Estimates for ideal, clean interfaces

| formula | method | remark | result |
|---|---|---|---|
| Sr(111) on Ti2N(110) (anti-rutile structure) | ML-r2SCAN+rVV10 | this method has passed no lab check, and failed one on pairs that react | work of interfacial separation per unit area 1.6 J m⁻² |
| rhombohedral Ni3Se2(11-20) with a cubic Mo3Ge(100) overlayer | ML-r2SCAN+rVV10 | - | interface separation energy 4.5 J m⁻² |
| monoclinic CuAl(001) with a tetragonal Sn(100) overlayer | ML-r2SCAN+rVV10 | - | interface separation energy 1.9 J m⁻² |
| monoclinic TiO(20-1) with a cubic NbIr3(110) overlayer | ML-r2SCAN+rVV10 | - | interface separation energy 4.1 J m⁻² |
| Ag(111) on In2O3(0001) (corundum structure) | ML-r2SCAN+rVV10 | this method failed a lab check: a work of adhesion's change between two substrates | work of interfacial separation per unit area 1.2 J m⁻² |
| hexagonal ScB2(11-20) with a hexagonal Be(10-10) overlayer | ML-r2SCAN+rVV10 | - | interface separation energy 3.7 J m⁻² |
| Cmc21 Si2N2O(100) on Pnma LaInO3(110) | ML-r2SCAN+rVV10 | - | interface separation energy 2.5 J m⁻² |
| tetragonal Bi2MgO6(100) with a SiO2(100) (I-42d) overlayer | ML-r2SCAN+rVV10 | - | interface separation energy 1.7 J m⁻² |
| rhombohedral RbHoS2(10-14) with a cubic Ta(111) overlayer | ML-r2SCAN+rVV10 | this method failed a lab check: work of separation | interface separation energy 1.7 J m⁻² |
| rhombohedral Cr2O3(01-12) with a hexagonal Pm(0001) overlayer | ML-r2SCAN+rVV10 | this method failed a lab check: work of separation | interface separation energy 2.4 J m⁻² |
| cubic NbIr3(100) with a cubic ErMg(111) overlayer | ML-r2SCAN+rVV10 | - | interface separation energy 4.5 J m⁻² |
| cubic RbI(110) with a trigonal PtTe2(0001) overlayer | ML-r2SCAN+rVV10 | this method failed a lab check: work of separation | interface separation energy 0.2 J m⁻² |
| Pca21 PtGeSe(010) on Pm-3m BaSnO3(100) | ML-r2SCAN+rVV10 | - | interface separation energy 0.6 J m⁻² |
| tetragonal ZnGa2S4(100) with a HfO2(010) (Pbca) overlayer | ML-r2SCAN+rVV10 | - | interface separation energy 1.1 J m⁻² |
| P63/mmc Zn(0001) on Pm-3m YPt3(100) | ML-r2SCAN+rVV10 | - | interface separation energy 3.5 J m⁻² |
| orthorhombic FeAl3Si2(001) with a cubic Cu(110) overlayer | ML-r2SCAN+rVV10 | - | interface separation energy 3.5 J m⁻² |
| tetragonal PaAs2(001) with a cubic ZrRh3(100) overlayer | ML-r2SCAN+rVV10 | - | interface separation energy 4.5 J m⁻² |
| rhombohedral CuGaO2(01-12) with an orthorhombic PbCl2(101) overlayer | ML-r2SCAN+rVV10 | - | interface separation energy 0.6 J m⁻² |
| P63/mmc Hf3Al3C5(0001) on P63/mmc Ta2GaC(0001) | ML-r2SCAN+rVV10 | - | interface separation energy 3.9 J m⁻² |
| rhombohedral MgCO3(10-14) with a tetragonal CoPt(100) overlayer | ML-r2SCAN+rVV10 | this method failed a lab check: work of separation | interface separation energy 0.6 J m⁻² |
| cubic PrB6(111) with a cubic Rh(111) overlayer | ML-r2SCAN+rVV10 | - | interface separation energy 3.4 J m⁻² |
| tetragonal Ba3SiO5(110) with a cubic CaO(100) overlayer | ML-r2SCAN+rVV10 | - | interface separation energy 0.9 J m⁻² |
| Pm-3m TmMg(110) on Fm-3m HfN(100) | ML-r2SCAN+rVV10 | - | interface separation energy 2.4 J m⁻² |
| tetragonal Mo5Ge3(101) with a tetragonal TiH2(101) overlayer | ML-r2SCAN+rVV10 | - | interface separation energy 2.9 J m⁻² |